Estimates for ideal, clean interfaces

Sr(111)–rutile-structured GeO2(101) interface by ML-predicted r2SCAN+rVV10 (remark: this method failed a lab check: a work of adhesion's change between two substrates) => work of separation W_sep 3.6 J/m²